At the ML-r²SCAN+rVV10 with HSE06 band edges level, La4O4Se3 (100) (Amm2) deposited on Gd3GaO6 (110) (Cmc21) (remark: 4f levels left out) shows a hole barrier from La4O4Se3 into Gd3GaO6 of 1.73 eV.
According to ML-r²SCAN+rVV10 with HSE06 band edges, PbSe (110) (Fm-3m) deposited on Cu3PSe4 (010) (Pmn21) has a hole barrier from PbSe into Cu3PSe4 of 0.21 eV.
At the ML-r²SCAN+rVV10 with HSE06 band edges level, CuAlO2 (10-10) (P63/mmc) deposited on PbS (100) (Fm-3m) shows a hole barrier from CuAlO2 into PbS of -1.35 eV.
At the ML-r²SCAN+rVV10 with HSE06 band edges level, Fm-3m SrF2(111) on I41/a SrMoO4(101), fit 2 shows a hole barrier from SrF2 into SrMoO4 of -2.11 eV.
At the ML-r²SCAN+rVV10 with HSE06 band edges level, CsAuCl3 (001) (I4/mmm) deposited on Cs2SnCl6 (111) (Fm-3m) shows a hole barrier from CsAuCl3 into Cs2SnCl6 of 2.69 eV.
According to ML-r²SCAN+rVV10 with HSE06 band edges, SrF2 (111) (Fm-3m) deposited on KTbSe2 (0001) (R-3m) (remark: 4f levels left out) has a hole barrier from SrF2 into KTbSe2 of -6.60 eV.
According to ML-r²SCAN+rVV10 with HSE06 band edges, Pnma MoO3(100) on Pbcn MgTe2O5(001) has a hole barrier from MoO3 into MgTe2O5 of -2.63 eV.
According to ML-r²SCAN+rVV10 with HSE06 band edges, PtS (110) (P42/mmc) deposited on SnO2 (110) (P42/mnm) has a hole barrier from PtS into SnO2 of 2.39 eV.
At the ML-r²SCAN+rVV10 with HSE06 band edges level, K3OI (110) (Pm-3m) deposited on Si (110) (Fd-3m) shows a hole barrier from K3OI into Si of -0.09 eV.
According to ML-r²SCAN+rVV10 with HSE06 band edges, ZrO2 (100) (Pca21) deposited on LaYO3 (100) (Pnma) has a hole barrier from ZrO2 into LaYO3 of -0.40 eV.
At the ML-r²SCAN+rVV10 with HSE06 band edges level, K2O (111) (Fm-3m) deposited on Ge2As2Te5 (0001) (P-3m1) shows a hole barrier from K2O into Ge2As2Te5 of -0.22 eV.
At the ML-r²SCAN+rVV10 with HSE06 band edges level, AgCoO2 (10-10) (P63/mmc) deposited on MoS2 (0001) (R3m) shows a hole barrier from AgCoO2 into MoS2 of -0.84 eV.
According to ML-r²SCAN+rVV10 with HSE06 band edges, Ca3VN3 (010) (Cmcm) deposited on Cu3TaSe4 (110) (P-43m), fit 2 has a hole barrier from Ca3VN3 into Cu3TaSe4 of 1.02 eV.
At the ML-r²SCAN+rVV10 with HSE06 band edges level, I41/amd ZrSiO4(100) on Pnma ScAlO3(110) shows a hole barrier from ZrSiO4 into ScAlO3 of -0.59 eV.
At the ML-r²SCAN+rVV10 with HSE06 band edges level, F-43m TmNiSb(110) on P3121 Te(10-10) (remark: 4f levels left out) shows a hole barrier from TmNiSb into Te of 0.01 eV.
According to ML-r²SCAN+rVV10 with HSE06 band edges, P21/c Bi2O3(10-1) on P21/c La2Si2O7(011) has a hole barrier from Bi2O3 into La2Si2O7 of 0.94 eV.
At the ML-r²SCAN+rVV10 with HSE06 band edges level, HfO2 (110) (Fm-3m) deposited on BaMg2P2 (10-11) (P-3m1) shows a hole barrier from HfO2 into BaMg2P2 of -2.83 eV.
According to ML-r²SCAN+rVV10 with HSE06 band edges, LiBr (100) (Fm-3m) deposited on InGaSb2 (100) (P-4m2) [zincblende (110)] has a hole barrier from LiBr into InGaSb2 of -2.80 eV.
According to ML-r²SCAN+rVV10 with HSE06 band edges, ZnSb2O6 (101) (P42/mnm) deposited on BaTiO3 (11-20) (R3m) has a hole barrier from ZnSb2O6 into BaTiO3 of -0.42 eV.
At the ML-r²SCAN+rVV10 with HSE06 band edges level, I4/mcm AgAuF4(112) on P21 HfZrO4(102) [ferroelectric hafnia (210)], fit 3 shows a hole barrier from AgAuF4 into HfZrO4 of 0.00 eV.
At the ML-r²SCAN+rVV10 with HSE06 band edges level, P4/nmm SrHBr(001) on F-43m BP(110) shows a hole barrier from SrHBr into BP of -0.90 eV.
According to ML-r²SCAN+rVV10 with HSE06 band edges, I-42d CuGaS2(110) on Cm ScAl3N4(010) [wurtzite (11-20)] has a hole barrier from CuGaS2 into ScAl3N4 of 1.38 eV.
According to ML-r²SCAN+rVV10 with HSE06 band edges, InAs (100) (F-43m) deposited on Se (10-10) (P3121) has a hole barrier from InAs into Se of 0.30 eV.
At the ML-r²SCAN+rVV10 with HSE06 band edges level, NaCl (110) (Fm-3m) deposited on Ga2Se3 (010) (Cc) shows a hole barrier from NaCl into Ga2Se3 of -3.03 eV.